Estimates, from a fitted model

For each compound: ML-estimated Debye temperature θ_D [kelvin]; ML-estimated heat of formation [eV/at.]; ML-estimated melting point [K]
Cr2 Ge2 Tb1 | 318 -0.49 1656
Ga6 Nd2 Si4 Te1 | 296 -0.46 1073
Ba1 O6 | 221 -0.81 607
Bi2 Ca1 In2 | 149 -0.39 733
Ir1 La1 Sb1 | 226 -0.95 1897
B2 N1 Tm1 | 564 -1.15 2400
Ir1 Pt1 Te5 | 204 -0.31 1363
Al1 Si24 Yb2 | 476 -0.11 1246
Co0.36Fe0.64 | 473 -0.10 1751
Hf1 Pb1 Rh2 | 234 -0.67 1865
Ce2 Co1 H6 | 384 -0.60 1233
RbFe2Mo2H3O10 | 304 -1.70 954
Au0.2Pd0.8Te2 | 205 -0.26 981
Eu1 Ru2 S10 | 270 -0.71 1028
Al1 Cs1 O6 Ti2 | 483 -3.17 1642
Hg1 S4 V2 | 252 -0.85 1367
cubic Na1 Ni2 Si1 (Fm-3m) | 367 -0.28 1234
NbGeNi2 | 235 -0.43 1591
Ca1 Pb1 S1 | 195 -1.36 1388
Ni1 S4 V2 | 397 -0.94 1392
Co1 Ge6 Ta6 | 370 -0.38 1931
Cr2 La1 O1 Si2 | 429 -1.15 1718
orthorhombic Ba1 Ir3 (Imm2) | 159 -0.17 1801
LaRh2.85Pt0.15Ge2 | 371 -0.85 1839
Ce3 Pt3 Zn4 | 187 -0.83 1374
Tb0.95Nb0.05 | 165 -0.03 1431
V0.06Ta0.94 | 254 -0.01 2949
LaCuAs2 | 276 -0.93 1473
Ba1 Ir1 | 129 -0.22 1484
Mg2Mo3C | 373 -0.07 1779
Co1 Rh1 Si1 V1 | 378 -0.54 1720
Ba0.48Eu0.52Ge3Pt | 250 -0.67 1348